Machine-learning estimates, not calculations

Crystal & Space group & Case & Theory & Long-range migration barrier [eV] \\
\hline
GaSb & F-43m & Si migration by the vacancy mechanism, zinc-blende, on Ga's site, paired with a vacancy of Ga, charge +2 & ML-predicted r2SCAN & 1.93 \\